Estimates, from a fitted model

Columns: ML-estimated C11 [gigapascals]; ML-estimated melting point T_m [K]
Ti0.96Zr0.04B1.97: 651 3400
Ta2MgPb3O9: 170 1600
Fe0.95Cu0.05: 210 1600
CsKCl2 (Fm-3m, No. 225): 37 940
CS: 7.0 220
Nb0.71Pr0.29 (Im-3m, No. 229): 130 1600
HfN12: 28 450
Zr2Ho2O7: 320 2600
Ti0.9Nb0.1: 150 1700
Cs2AgBiBr0.01Cl5.99: 44 810
Eu0.25Lu0.75O0.96: 270 2500
Zn0.96Ir0.04: 150 870
Re0.09Rh0.91: 450 2100
Mn3.04Al0.88Cr0.004Ta0.076: 160 1500
Pm2Se3: 120 2000
K4Cu2NiF10: 90 1100